ordered YSb0.75As0.25 (P-43m)
functional: ML-r2SCAN+rVV10
interband ε2 (1.25 eV): 12.1

CrZn2Ga (P4/mmm)
functional: ML-r2SCAN
interband ε2 (1.25 eV): 26.7

CoRh4Sb2In (P4/mmm)
functional: ML-r2SCAN
interband ε2 (1.25 eV): 28.6

NiIn6Bi2 (Amm2)
functional: ML-r2SCAN+rVV10
interband ε2 (1.25 eV): 55.4

Cu6AgPd12Pt10 (P63/mmc)
functional: ML-r2SCAN
interband ε2 (1.25 eV): 36.2

NbNi2InN (P4/mmm)
functional: ML-r2SCAN
interband ε2 (1.25 eV): 21.8

La21In35FePt5O7 (P4mm)
functional: ML-r2SCAN
interband ε2 (1.25 eV): 30.2

Sc3RhAl2Ga3 (P-62m)
functional: ML-r2SCAN
interband ε2 (1.25 eV): 26.0